- (0 0 1) triclinic Li2HP3O9 surface (P1, triclinic): ML-r2SCAN valence band maximum below the vacuum level 8.11 eV
- WNi4 on Si(001), with segregated Mo: ML-r2SCAN with HSE06 band edges (remark: this method failed a lab check) n-type Schottky barrier height 0.57 eV
- junction between InxAl1−xAs (x = 0.4375) and Al0.0625Ga0.9375As0.75Sb0.25 on a (001) AlAs0.75Sb0.25 substrate: ML-HSE06 with spin–orbit coupling (remark: this method failed a lab check) valence band offset (In0.4375Al0.5625As relative to Al0.0625Ga0.9375As0.75Sb0.25) -0.52 eV
- monoclinic Ga4GeO8 (C2/m, monoclinic): ML-r2SCAN static ε_r 10.2
- trigonal Sr3In10CuSn (P3m1, trigonal): ML-r2SCAN incompressibility 41.4 GPa
- orthorhombic YMgIr (Pnma, orthorhombic): ML-r2SCAN incompressibility 100 GPa
- hexagonal Sr2IrAl3 (P6_3/mmc, hexagonal): ML-r2SCAN shear modulus 43.7 GPa
- orthorhombic TiCu5Zn6 (Immm, orthorhombic): ML-r2SCAN incompressibility 130 GPa
- orthorhombic Rb2Ga2P2S9 (Pmn2_1, orthorhombic): ML-r2SCAN shear modulus 8.3 GPa
- triclinic Ba3Sc2W2O12 (P-1, triclinic): ML-GW (G0W0@r2SCAN) predicted VBM–CBM gap 4.43 eV
- EuSi2 on InP(001): ML-r2SCAN with HSE06 band edges (remark: this method failed a lab check) n-type Schottky barrier height 0.17 eV
- monoclinic La4MgCr3 (Pm, monoclinic): ML-r2SCAN incompressibility 36.0 GPa